SrHg2Te3 (Immm, no. 71); ML-HSE06 hybrid DFT; estimated energy gap 0.07 eV
Na4NpU7Te12 (Cmmm, no. 65); ML-HSE06 hybrid DFT; estimated energy gap 0.09 eV
La2In2Cu3NiO10 (I-4, no. 82); ML-HSE06 hybrid DFT; estimated energy gap 2.62 eV
RbLiSb2W2O12 (P-1, no. 2); ML-HSE06 hybrid DFT; estimated energy gap 4.46 eV
Sr3La4O9 (R32, no. 155); ML-HSE06 hybrid DFT; estimated energy gap 4.61 eV
K8Pd3H8 (C2/m, no. 12); ML-HSE06 hybrid DFT; estimated energy gap 1.61 eV
Rb3TlNd4Te8 (R-3m, no. 166); ML-HSE06 hybrid DFT (remark: 4f levels left out); estimated energy gap 1.65 eV
ZnIn2SnP4 (I-4, no. 82); ML-G0W0 with spin-orbit coupling; estimated energy gap 1.43 eV
Rb4Co3(PO4)3Br (P-43n, no. 218); ML-HSE06 hybrid DFT; estimated energy gap 4.68 eV
KCuCrF6 (C2, no. 5); ML-HSE06 hybrid DFT; estimated energy gap 4.15 eV
Cu2MnSbS4 (I-42m); ML-HSE06 hybrid DFT; estimated energy gap 0.00 eV
Ba5Ca9Al3GeSb11 (Cm, no. 8); ML-HSE06 hybrid DFT; estimated energy gap 0.85 eV
Ba3Cu2O7 (I4/mmm, no. 139); ML-HSE06 hybrid DFT; estimated energy gap 0.00 eV
Al3Ga5Sb6AsP (P-421m, no. 113); ML-HSE06 hybrid DFT; estimated energy gap 1.04 eV
BaCeCuS3 (Cmcm, no. 63); ML-HSE06 hybrid DFT; estimated energy gap 2.00 eV
NaSr4Sb3O12 (P21/c, no. 14); ML-HSE06 hybrid DFT; estimated energy gap 4.03 eV
AgAlGe2P4 (Pmn21); ML-HSE06+D3; estimated energy gap 0.92 eV
Ra2CuBiO6 (C2/m); ML-HSE06 hybrid DFT; estimated energy gap 2.04 eV
TbSc2BF12 (Fm-3c); ML-HSE06 hybrid DFT (remark: 4f levels left out); estimated energy gap 8.76 eV
AgBiS2 (Fd-3m, no. 227); an ML model of an optimally tuned hybrid with spin-orbit coupling; estimated energy gap 1.00 eV
EuPdSeO6 (P312, no. 149); ML-HSE06 hybrid DFT; estimated energy gap 0.34 eV
CaZn6ON4 (P21, no. 4); ML-HSE06 hybrid DFT; estimated energy gap 1.49 eV
Ag2ZnSiS4 (P1, no. 1); ML-HSE06 with spin-orbit coupling; estimated energy gap 2.80 eV
K2Y2US6 (C2/m); ML-G0W0 with spin-orbit coupling; estimated energy gap 2.57 eV